Approximate values from a learned model for possibly hypothetical materials:

We ran ML-r2SCAN+rVV10 on a-La-Mg-O (cation ratio La:Mg = 93:7) (remark: a learned potential made the glass) and found that its density is 6.09 g/cm³.